Approximate values: calculated results with some random noise added.

The conduction offset (film less substrate) obtained with approximate r2SCAN+rVV10 with HSE06 band edges for a Bi2Te3(0001) (R-3m)/SrTiO3(110) (Pm-3m) stack is about -1.77 eV.
System: Sn on Hf's site next to interstitial O in monoclinic HfO2 (P21/c); functional: approximate hybrid DFT (HSE06); metastable transition level above valence band (-1/-2): 2.41 eV.
Modelling Au on Si's site next to C on Si's site in diamond cubic Si (Fd-3m) with approximate hybrid DFT (HSE06), one finds that the binding energy (positive if they attract) (between neutral defects) is about 0.71 eV.
The binding energy (positive if they attract) (Fermi level at the valence band's top) that approximate hybrid DFT (HSE06) assigns to the (Cl_Se + O_Se) complex in 2H-WSe2 is -0.41 eV.
Estimated lowest energy found relative to the nearest pair (charge +2, 3.23 Å apart) for the (Ge_Ga + S_N) complex in wurtzite GaN (approximate DFT (r2SCAN)): about -0.4 eV.
This section concerns a film of Cu(100) (Fm-3m) on ZrSiSe(001) (P4/nmm), whose work of separation in approximate r2SCAN+rVV10 is 1.1 J/m².
For a system consisting of Sb(0001) (R-3m)/LaSeF(0001) (P63/mmc) (remark: this method failed a lab check: a barrier's change between two metals on one substrate), the approximate r2SCAN+rVV10 with HSE06 band edges hole barrier is about 2.2 eV.
Property: electron barrier from the first layer into the second; system: the In0.125Al0.875P/Al0.25Ga0.75P interface on GaP(001); approximate HSE06 + SOC value: 0.38 eV.
The table lists the approximate r2SCAN (VASP, unrelaxed) segregation energy from the bulk for Ga for Ge in plane 3 (site 3, with 2 Ge and 2 Si as neighbours) at a contact of amorphous Ti0.50(Si,Ge)0.50 on Si0.5Ge0.5, sample 10 as -0.1 eV.
We consider the (N_O + P_Ge) complex in α-quartz GeO2 (P3121) (remark: the host may rearrange around P_Ge(-1)), for which the approximate hybrid DFT (HSE06) binding energy (positive if they attract) (Fermi level at the conduction band's bottom) is 1.1 eV.
With exchange and correlation described by approximate r2SCAN+rVV10 with HSE06 band edges, the valence offset (film less substrate) for Cmce BaB2Se6(001) on P21/c Pb2O3(100) is 0.0 eV.
Method: approximate hybrid DFT (HSE06); property: top of the highest hop in which the guest moves; structure: C migration by the vacancy mechanism in La2O3 (P-3m1, hexagonal, on O's site, paired with a vacancy of O, charge 0); value: 0.88 eV.
For bromine in aluminum at 550 K, approximate DFT (r2SCAN) gives the free energy of segregation to grain boundaries as -1.45 eV.
The approximate r2SCAN (VASP, unrelaxed) prediction for the segregation energy from the bulk of a-Ti0.62(Si,Ge)0.38/Si0.5Ge0.5 contact sample #3 with Si-site Sn (plane 1, site #1, neighbors 3 × Ti, 2 × Ge, 1 × Si) is about -0.6 eV.
Applied to O in place of N at the interface of Al0.25Ga0.75N on GaN(0001) (2.85×10¹⁴ per cm²), approximate hybrid DFT (HSE06) gives the partition energy (inside Al0.25Ga0.75N less inside GaN) as 0.09 eV.
Estimated metastable transition level below conduction band (+1/0) for the (P_C + S_C) complex in cubic diamond (C) (approximate hybrid DFT (HSE06)): about 1.58 eV.
Within the approximate r2SCAN (VASP, relaxed, k points: 6) approximation, the shift of the electron barrier for the As-for-Si substitution at plane 5, site 1 (4-fold coordinated by Si) in a-Mo0.33Si0.67-on-Si contact sample 1 takes the value -0.6 eV.
